Compound, Symmetry, Case, Method, Remark, Result
Nb₅Cu₄, P6₃/mcm, -, ML-r2SCAN, -, direction-averaged coefficient of linear thermal expansion (CLTE) at 300 K 9 ppm/°C
Al₄₈ZrGe₁₁O₉₆, C2/m, "neutral oxygen vacancy, O-rich limit", ML-r2SCAN, -, formation enthalpy 4.8 eV
amorphous 62.3ZrO₂–19.8La₂O₃–10.8TiO₂–7.2SiO₂ (mol%), -, -, ML-r2SCAN+rVV10, a learned potential made the glass, Young's modulus 108 GPa
Bi₂O₃(4-1-32) surface, R-3, from the bulk band edges, ML-r2SCAN, -, IP 5.1 eV